Calculated results with some random noise added

approximate HSE gives a defect pair of chlorine replacing oxygen and strontium replacing zirconium (ClO–SrZr) in monoclinic ZrO2 (space group P21/c) a transition level above valence band (-1/-2) of 5.11 eV.
approximate HSE gives La on Al's site next to Si on Al's site in alpha-Al2O3 (space group R-3c) a binding energy (positive if they attract) (La_Al(0) + Si_Al(+1) → La_Al–Si_Al(+1)) of 0.17 eV.
approximate HSE gives a defect pair of aluminum replacing yttrium and germanium replacing yttrium (AlY–GeY) in cubic Y2O3 a transition level above valence band (+2/+1) of 0.94 eV.
approximate HSE predicts that O on C's site next to interstitial F in 4H-SiC (space group P63mc) has a binding energy (positive if they attract) (O_C(+1) + F_i(-1) → O_C–F_i(0)) of 2 eV.